ML-r2SCAN predicts that orthorhombic CoFe4PdY2 (Amm2, #38) has a Poisson ratio of 0.323.

ML-r2SCAN+rVV10 predicts that triclinic In5La3S6Se6 (P-1, #2) has a predicted volumetric deformation potential of the energy gap of -1.09 eV.

ML-r2SCAN predicts that tetragonal Ni2PtRu (I-4m2, #119) has a spin polarization at the Fermi level of -17 %.

ML-r2SCAN+rVV10 gives a CuAu(101) coating on Si-terminated Mo3Si(110) a vertical distance across the interface of 1.70 Å.

ML-HSE06 predicts that tetragonal Bi6Gd2Li6O18Sn3 (I-4m2, #119) has a predicted Eg^dir (with SOC) of 1.11 eV.

ML-r2SCAN predicts that monoclinic B2NiPd4Sr (C2/c, #15) has a reflectivity at 450 nm of 49.4 %.

ML-r2SCAN+rVV10 shifted to the HSE06 gap predicts that triclinic Bi4LaNa6S12Tb (P-1, #2) has a direct absorption coefficient at 589 nm of 0.0 per μm.

ML-r2SCAN gives trigonal MgNa5SbSe6 (P-31c, #163) a B/G ratio of 1.79.

ML-r2SCAN+rVV10 shifted to the HSE06 gap gives rhombohedral O6P2Zn2 (R-3, #148) a refractive index at 589 nm (E ⊥ c) of 1.79.

ML-r2SCAN gives orthorhombic NiO5Ti2 (Cmcm, #63) a hydrostatic pressure coefficient of the energy gap of -8 meV/GPa.

ML-r2SCAN predicts that tetragonal CaPt2Zn4 (I4/mmm, #139) has a maximum plasma frequency of 5.95 eV.

ML-r2SCAN+U gives monoclinic Co2F18KNiSr2 (P21/c, #14) a C13 of 23 GPa.

ML-r2SCAN shifted to the HSE06 gap gives cubic AlFr3H6 (Fm-3m, #225) an energy at which direct absorption first reaches 10 per micrometre of 4.65 eV.

ML-r2SCAN gives trigonal MoNi14Si (P-3m1, #164) a cohesive energy (E_coh) of 4.78 eV per atom.

ML-r2SCAN gives monoclinic As2BaO8Si (C2/m, #12) a C44 of 50.5 GPa.

ML-r2SCAN+rVV10 predicts that tetragonal InLa2Sb4 (P-4m2, #115) has a predicted band gap including spin-orbit coupling of 0.00 eV.